Throughout this document, values are a machine-learned model's estimates of what the named functional would produce, not calculations or measurements. Some random noise has been added.

With exchange and correlation described by estimated HSE06 hybrid DFT, the binding energy (positive if they attract) (between neutral defects) for H(O)–Taᵢ in α-quartz GeO₂ (P3₁21) is about 0.84 eV.
In this work, the binding energy (neutral pair relative to its separate neutral parts, positive if bound) for the 1NN complex of substitutional Si on the Mo site with an added Fe atom on top of the layer in molybdenum ditelluride monolayer at the estimated HSE06 hybrid DFT level is 2.3 eV.
With the estimated HSE06 hybrid DFT functional, the E_b for neutral pair from neutral constituents (energy released on pairing) for a nearest-neighbor Bi_O–As_Al pair in rhombohedral LaAlO3 works out to 4.0 eV.
The estimated HSE06 hybrid DFT prediction for the pair binding energy of Bi occupying one W site in the first coordination shell of Sn substituting for W in tungsten diselenide monolayer (remark: all defects neutral) is 1.3 eV.
Modelling an Al–Pt defect pair (Al_i–Pt_i) in indium(III) phosphide with estimated HSE06 hybrid DFT, one finds that the pair binding energy (neutral defects, isolated defects minus complex) is about 1.13 eV.
The estimated HSE06 hybrid DFT prediction for the binding energy for neutral pair from neutral constituents (positive = bound) of an O interstitial adjacent to Te at the O position in rutile TiO2 (#136) is 1.9 eV.
The estimated HSE06 hybrid DFT number for the binding energy of the complex (neutral pair from neutral constituents, positive = bound) of O on Te's site next to Sc on Cd's site in zinc-blende CdTe (F-43m) is about 1.04 eV.
Property: binding energy (positive if they attract) (between neutral defects); system: Ba on B's site next to Cu on B's site in cubic BAs (F-43m); estimated HSE06 hybrid DFT value: 0.7 eV.
Going by estimated HSE06 hybrid DFT, the binding energy for neutral pair from neutral constituents (energy cost of separating the pair) for a vacancy of S next to interstitial Nb in zinc-blende ZnS (F-43m) should be 2.90 eV.
With estimated HSE06 hybrid DFT, the defect-pair binding energy for one Ni atom adsorbed on the sheet paired with the Pd adatom at nearest-neighbour distance in tungsten disulfide monolayer (remark: all defects neutral) is 1.2 eV.
Estimated HSE06 hybrid DFT puts the E_b (neutral pair from neutral constituents, energy released on pairing) for Se on As's site next to interstitial Co in cubic BAs (F-43m) at 0.68 eV.
The table lists the estimated HSE06 hybrid DFT binding energy (positive if they attract) (between neutral defects) for Mg on B's site next to Te on As's site in cubic BAs (F-43m) as about 2.1 eV.
System: a single Sc adatom and the C adatom side by side in tungsten diselenide monolayer; functional: estimated HSE06 hybrid DFT; association energy (energy released on pairing, with all species neutral): about 3.2 eV.
